{"compound": "PtMo6GaHfO15", "space_group": "P1, no. 1", "method": "ML-r2SCAN+U", "shear modulus [GPa]": 59}
{"compound": "SnPt2Zr6", "space_group": "Immm, no. 71", "method": "ML-r2SCAN meta-GGA", "shear modulus [GPa]": 43}
{"compound": "Ga7Nb", "space_group": "Fm-3m, no. 225", "method": "ML-r2SCAN meta-GGA", "shear modulus [GPa]": 18}
{"compound": "AgPtSn6", "space_group": "P4/mmm", "method": "ML-r2SCAN meta-GGA", "shear modulus [GPa]": 14}
{"compound": "HfZnNa2O4", "space_group": "Pc, no. 7", "method": "ML-r2SCAN meta-GGA", "shear modulus [GPa]": 28}
{"compound": "CrYB4", "space_group": "Pbam, no. 55", "method": "ML-r2SCAN meta-GGA", "shear modulus [GPa]": 214}
{"compound": "Li2V2OF6", "space_group": "P-1", "method": "ML-r2SCAN+U", "shear modulus [GPa]": 35}
{"compound": "In6Zn3Mg3Sr4Ba2", "space_group": "P-31c, no. 163", "method": "ML-r2SCAN meta-GGA", "shear modulus [GPa]": 19}